Surrogate-model predictions

Task: estimate the surrogate r2SCAN+rVV10 result for the YCuS2 (100)/CsCl (110) interface.
Answer: W_sep 0.37 J/m2

Q: What does surrogate r2SCAN+rVV10 give for the ZrAl3 (001)/Sn (110) interface?
A: The W_sep is 1.79 J/m2.

Q: What does surrogate r2SCAN+rVV10 give for the Zr5Te4 (110)/LuMg (110) interface?
A: The W_sep is 1.59 J/m2.

Q: What does surrogate r2SCAN+rVV10 give for the PaAs (100)/SrIn2P2 (0001) interface (remark: this method failed a lab check: work of separation)?
A: The W_sep is 1.49 J/m2.

Q: What does surrogate r2SCAN+rVV10 give for Tl (0001) on a baddeleyite-structured HfO2 (111) substrate (remark: this method failed a lab check: a work of adhesion's change between two substrates)?
A: The W_sep is 0.5 J/m2.

Task: estimate the surrogate r2SCAN+rVV10 result for the NiSi2 (111)/MoN (11-20) interface.
Answer: W_sep 2.73 J/m2

Q: What does surrogate r2SCAN+rVV10 give for R3c BaB2O4(11-20) on R-3m RbLuSe2(0001)?
A: The W_sep is 0.77 J/m2.

Q: What does surrogate r2SCAN+rVV10 give for the Ir3Si (110)/BaZnOS (001) interface (remark: this method failed a lab check: work of separation)?
A: The W_sep is 1.72 J/m2.

Task: estimate the surrogate r2SCAN+rVV10 result for Al(111) on SiO2(100) (rutile structure) (remark: this method failed a lab check: a work of adhesion's change between two substrates).
Answer: W_sep 0.33 J/m2

Q: What does surrogate r2SCAN+rVV10 give for the Os (10-10)/RbSmO2 (10-11) interface (remark: this method failed a lab check: work of separation)?
A: The W_sep is 1.31 J/m2.

Task: estimate the surrogate r2SCAN+rVV10 result for CuZn (110) on a Hf-ended HfB2 (0001) substrate (remark: this method has passed no lab check, and failed one on pairs that react).
Answer: W_sep 3.82 J/m2

Q: What does surrogate r2SCAN+rVV10 give for the Ir (111)/Pm (0001) interface?
A: The W_sep is 4.42 J/m2.

Q: What does surrogate r2SCAN+rVV10 give for the rhombohedral MoS2 (0001)/La2Si2O7 (011) interface?
A: The W_sep is 0.32 J/m2.

Q: What does surrogate r2SCAN+rVV10 give for P42/nmc Nb4O5(100) on R-3m Ba2NF(10-14) (remark: this method failed a lab check: work of separation)?
A: The W_sep is 1.83 J/m2.

Task: estimate the surrogate r2SCAN+rVV10 result for Al (111) on a SrVO3 (110) substrate (remark: this method has passed no lab check, and failed one on pairs that react).
Answer: W_sep 1.27 J/m2

Task: estimate the surrogate r2SCAN+rVV10 result for the ZnO (11-20)/CaNb2O4 (010) interface.
Answer: W_sep 1.81 J/m2

Q: What does surrogate r2SCAN+rVV10 give for the TaS2 (0001)/Pt2Si (112) interface?
A: The W_sep is 1.12 J/m2.

Task: estimate the surrogate r2SCAN+rVV10 result for the FeRh (111)/Li2CeP2 (0001) interface (remark: this method failed a lab check: work of separation).
Answer: W_sep 2.32 J/m2

Task: estimate the surrogate r2SCAN+rVV10 result for the Sr (0001)/Sr4As2O (101) interface (remark: this method failed a lab check: work of separation).
Answer: W_sep 0.66 J/m2

Task: estimate the surrogate r2SCAN+rVV10 result for the ThRh3 (110)/CdGeAs2 (110) interface (remark: this method failed a lab check: work of separation).
Answer: W_sep 3.33 J/m2

Q: What does surrogate r2SCAN+rVV10 give for the Cu (111)/IrGe (011) interface?
A: The W_sep is 2.81 J/m2.

Q: What does surrogate r2SCAN+rVV10 give for the ZrRu (111)/SiS2 (010) interface (remark: this method failed a lab check: work of separation)?
A: The W_sep is 2.47 J/m2.

Q: What does surrogate r2SCAN+rVV10 give for the Mg (0001)/trigonal SiO2 (10-10) interface (remark: this method failed a lab check: work of separation)?
A: The W_sep is 2.65 J/m2.

Task: estimate the surrogate r2SCAN+rVV10 result for the Ti2C (110)/BaF2 (110) interface (remark: this method failed a lab check: work of separation).
Answer: W_sep 1.39 J/m2